Estimated by a model fitted to DFT

Within ML-estimated DFT-HSE06, the Si$_{O}$-Zr$_{In}$ complex in bixbyite indium(III) oxide in Ia$\bar{3}$, No. 206 (remark: shallow levels aren't counted) is found to have a transition level ε(7+/5+) measured from the VBM of 1.04 eV.
Nb on Ga's site next to interstitial H in zinc-blende GaSb in F-43m was studied in estimated DFT-HSE06, where its E$_{bind}$ ((Nb$_{Ga}$-H$_{i}$)$^{•}$ formed from Nb$_{Ga}^{×}$ + H$_{i}^{•}$, energy cost of separating the pair) equals 0.3 eV.
The Li$_{W}$-Fe$_{i}$ complex in 2H-tungsten diselenide was studied in ML-predicted DFT-HSE06 (remark: shallow levels aren't counted), where its transition level ε(0/-) measured from the VBM equals 0.43 eV.
The Sc$_{Ce}$-Ta$_{Ce}$ complex in ceria (cerium dioxide) was studied in surrogate DFT-HSE06 (remark: shallow levels aren't counted), where its transition level ε(0/-) measured from the VBM equals 3.33 eV.